Values estimated by a neural network for possibly hypothetical materials (not first-principles results):

formula	space group	functional	refractive index
La4CoFe3O12 (lanthanum cobalt iron oxide)	P-1, #2	ML-r2SCAN+U and HSE06	2.3
MgGa2Sn3Se6S22	Cmm2, #35	ML-r2SCAN and r2SCAN+rVV10	2.5
Cs2NbF6 (cesium niobium fluoride)	P-3m1, #164	ML-HSE06	1.51
Ba2Sc2Ag2Te7	P21	ML-HSE06	3.1
Y2Be2SO7	P-421m, #113	ML-r²SCAN	1.9
Ba21Sn14BiAt	P21, #4	ML-r²SCAN	3.9
Ag2ZnSiS4	P1, #1	ML-r2SCANh, of the electrons alone, at long wavelengths	2.4
ZnCrO4	I41/amd	ML-HSE06	2.1
Ba3Be4Ge4Lu4O21	P1, #1	ML-r2SCAN, of the electrons alone, at long wavelengths	1.9
Pr5Bi3O12 (praseodymium bismuth oxide)	P1, #1	ML-HSE06	2.0
Pa9Nb9V2O50	P4/mmm	ML-r²SCAN	2.2
Ba3Sr3Be2Ir2O12	Pna21, #33	ML-PBEsol+U	2.5
NaSrBi	P-62m	ML-r2SCAN and r2SCAN+rVV10	3.1
RbCoF3 (rubidium cobalt trifluoride)	C2/m, #12	ML-HSE06	1.52
Ti2(CCs2)F6	I222, #23	ML-r2SCANh, of the electrons alone, at long wavelengths	1.65
LiSnAsSe	P3m1, #156	ML-r2SCAN and r2SCAN+rVV10	2.8